Estimates, from a fitted model

compound | ML-estimated electron effective mass [m_e]
Se0.16S0.84 0.91
Ge1 Se5 Tb2 Te6 Tl4 0.221
As2 Mg1 Sn1 0.081
Pb0.96Eu0.04Te 0.062
B3 Rb3 Se10 1.00
Ga1 O6 Sc1 Zn3 0.338
As6 Cd1 Mg6 Si1 0.273